Rough figures, taken from calculations and perturbed at random.

Turning to a nearest-neighbor La_Hf–Sc_Hf pair in monoclinic HfO2 (P21/c), the approximate PBE0 binding energy for La_Hf^-1 + Sc_Hf^-1 -> (La_Hf-Sc_Hf)^-2 (positive if bound) amounts to about -0.1 eV.
If you need the binding energy for Zn_Ga^-1 + V_As^+3 -> (Zn_Ga-V_As)^+2 (positive if bound) for a nearest-neighbor Zn_Ga–V_As pair in ZB GaAs (remark: v_As can rearrange into a lower defect), approximate DFT-HSE06 gives about 0.87 eV.
Here the binding energy for Al_Si^0 + Mg_Si^+1 -> (Al_Si-Mg_Si)^+1 (positive if bound) for a nearest-neighbor Al_Si–Mg_Si pair in low quartz (SiO2) (remark: the host may rearrange around Al_Si–Mg_Si(+1); the host may rearrange around Mg_Si(+1); a lower state of Mg_Si(+1) may be missing) is given by approximate DFT-r2SCAN as about 1.41 eV.
For the binding energy for Al_Si^-1 + Mg_Si^-1 -> (Al_Si-Mg_Si)^-2 (positive if bound) of a nearest-neighbor Al_Si–Mg_Si pair in beta-Si3N4, approximate DFT-r2SCAN yields about -0.5 eV.
Note that the approximate DFT-HSE06 binding energy for Cl_O^+1 + Ge_Al^-2 -> (Cl_O-Ge_Al)^-1 (positive if bound) for Cl on O's site next to Ge on Al's site in alpha-Al2O3 (R-3c) is about 2.23 eV.
For a nearest-neighbor S_As–Si_In pair in CuAu-I ordered InGaAs2 (P-4m2, ordered alloy), the binding energy for EF at the VBM (positive if bound) expected from approximate DFT-HSE06 is about -0.62 eV.
Approximate DFT-r2SCAN puts the binding energy for C_Si^0 + O_i^-2 -> (C_Si-O_i)^-2 (positive if bound) for a nearest-neighbor C_Si–O_i pair in low quartz (SiO2) (remark: C_Si–O_i(-2) is lower with its parts further apart) at 0.02 eV.
The approximate DFT-HSE06 functional places the binding energy for EF at midgap (positive if bound) for a nearest-neighbor Li_Zn–Sn_In pair in monoclinic InGaZnO4 (P2/m, ordered alloy) at 0.39 eV.
